crystal & method & remark & electron barrier [eV] \\
\hline
ML WSe$_2$/a-Al$_{0.8}$P$_{0.2}$O$_{1.7}$ interface & ML-r2SCAN with hybrid band edges & a learned potential made the glass; this method failed a lab check & 1.59 \\